Estimates, from a fitted model

ML-estimated volume per atom [Å³]:
CoH₆S₂SeBrO₅ (space group P2₁/c, monoclinic) | 12.16
ScNi2GeB2 | 11.39
CaP₂SeO₈ | 13.14
RuRbPr₂O₆ | 14.94
TeC₁₀Br₄P₄O₂ | 21.6
Au₂GaAl | 16.98
DyInSn2 | 25.0
FeBa₄Sb₆S₁₄ | 26.5
Mn₂PTe₂ | 23.5
CoYb₃O | 20.5
Rh₄Mg₈Si | 17.38
IrRbC₃Cl₃O₃ | 21.9
EuH₆Bi₃C₆N₆O₃ | 14.36
SmO₂ | 13.38
Cr₂TeMo₃O₁₂ | 14.97
Li₃Sr₃Si₂Sb₃Te₁₃ | 31.4
Rb₂Ti₄O₉ | 13.70
PbZrF₆ | 13.73
BaZnRhF7 | 13.48
HgAl₂S₂O₂ | 17.72
MgTl₂Si₂ (space group P3̄m1, trigonal) | 23.2
Bi₂Na₃P₃O₁₂ | 13.09
Zr3NiS6 | 19.33
As₄C₄H₆Na₂NiO₃ | 14.80